Estimates, from a fitted model

Columns: ML-estimated Debye temperature [K]; ML-estimated atomic volume [Å³]; ML-estimated formation enthalpy [eV/atom]
Ho₃Zr₁₃Cr₄, 225 22.1 -0.05
LiNi₂As₂ (I4/mmm), 272 14.88 -0.42
SeO₄, 194 16.18 -0.20
Ba5Al4P5, 280 27.8 -0.98
LaAu₆, 167 19.54 -0.38
Li₂Bi₃Au₃, 134 22.1 -0.28
NbSO, 348 15.81 -1.96
V₄Os₃Se₁₆, 200 20.1 -0.56
SmGe6Cr6, 459 14.95 -0.26
platinum(IV) sulfate (Pt(SO₄)₂) (P2₁3), 332 12.92 -1.09
Fe0.74Rh1.26, 403 13.43 -0.10
AlS₂H₁₀N, 291 12.24 -0.24
Nb0.62Co0.38, 370 15.13 -0.12
Mo3Os0.6Ru0.4, 402 15.25 0.00
Ba₆Sb₆S₁₇, 208 27.7 -1.22
ordered Sn₂.₅Si₀.₅B, 257 20.3 0.03
Yb₂Cu₃Bi₅ (Cmc2₁), 152 24.9 -0.35
In₃TiAl₂, 280 20.0 -0.19
AgMnP, 288 16.12 -0.21
SmCr₆Ge₄Te₁₅, 210 26.2 -0.42
Nb5In, 281 18.41 -0.05
TmMn₂B, 383 13.89 -0.37
As₀.₉₅P₀.₀₅, 245 22.6 0.01
LaRu5, 282 17.01 0.01